Neither calculated nor measured, every value below is a machine-learned model's estimate of what the named method would find. Some random noise has been added.

This section concerns As substituting for Ge at the boundary between Ge(001) and a film of W (remark: an idealized interface), whose interface segregation energy (referenced to the dopant inside the semiconductor, negative if the best interface site attracts it) in surrogate r2SCAN is about -1.37 eV.
Within the surrogate HSE06 approximation, the defect-pair binding energy for Ru substituting for Si as a nearest neighbour of Na on the Si sublattice in Si2N2O (Cmc21) (remark: all defects neutral) takes the value 3.4 eV.
Here the neutral-pair binding energy (positive when the pair is more stable than its separate neutral parts) for the Sn-on-Hf substitution in the first coordination shell of interstitial B in HfSiO4 is given by surrogate HSE06 as about 1.84 eV.
The surrogate HSE06 value of the binding energy (separated minus paired, all defects neutral) for Pt at a site normally held by Ge directly beside Ta on the Si sublattice in SiGe is 2.0 eV.
The entry for the Sn-on-Si substitution located at the Si(001)/amorphous Hf0.6Mg0.4O1.6 boundary (remark: an idealized interface; a learned potential made the glass) records the surrogate r2SCAN energy of segregation (dopant at the optimal interface site minus dopant in the semiconductor) as -0.32 eV.
The segregation energy (dopant energy at the best interface site minus that inside the semiconductor) obtained with surrogate r2SCAN for interstitial Au at the buried interface of PdSn4-covered Si(110) (remark: an idealized interface) is -2.6 eV.
Entry for a complex of one vacancy and three As on adjoining lattice sites in germanium after capturing interstitial Ti: surrogate HSE06 trapping energy (energy released when the neutral cluster binds one more neutral interstitial) = about 2.6 eV.
The defect binding energy (pair and separate parts all uncharged, positive means bound) for the 1NN complex of N at an interstitial site with the N interstitial in germanium, according to surrogate HSE06, is about 1.7 eV.
Density functional theory with surrogate r2SCAN puts the dopant segregation energy for an interface between Mo3Ge and Si(110) containing Sb on a host lattice site (remark: an idealized interface) at -0.7 eV.
Surrogate HSE06 | the nearest-neighbour pair of Ca at a site normally held by In and Sb substituting for In in In0.5Ga0.5As, with In and Ga in alternate (001) planes (the real alloy is mostly random) | complex binding energy (sum of the two neutral formation energies minus that of the neutral pair) | 1.0 eV
For a system consisting of CeO2 containing Te at a site normally held by O and Bi substituting for Ce as nearest neighbours, the surrogate HSE06 neutral-pair binding energy is 0.49 eV.
For Ca substituting for Ti and the Mo_i defect on neighbouring sites in anatase TiO2, surrogate HSE06 gives the binding energy (drop in energy from two distant neutral defects to one neutral pair) as 4.1 eV.
If you need the relaxed separation energy per unit area for Zr-ended CaZrO3(010) (orthorhombic perovskite structure) coated with Ag(111), with C at a dose of 1.2e15 cm^-2 at the boundary (remark: this method failed a lab check: a work of adhesion's change between two substrates), surrogate r2SCAN+rVV10 gives 0.6 J/m2.
Estimated pairwise binding energy for one Y atom in place of a host Si atom and a single vanadium interstitial side by side in α-quartz SiO2 (remark: all defects neutral) (surrogate HSE06): about 7.2 eV.
What does surrogate HSE06 give for the neutral-pair binding energy of Sc at a site normally held by Si in the first coordination shell of an interstitial Pd atom in SiGe, ordered as zinc blende (the real alloy is random)? 2.2 eV.
Note on the Al(111)/MgF2(110) (rutile structure) interface with Cl impurities at 2.5e14 cm⁻² (remark: not checked against measurements): work of separation with surrogate r2SCAN is about 0.1 J/m².
The surrogate r2SCAN data give the segregation energy (negative when the best interface site is more stable than a site inside the semiconductor) for an interstitial Ru atom placed at the Mg-on-Si(110) interface (remark: an idealized interface) as -1.9 eV.
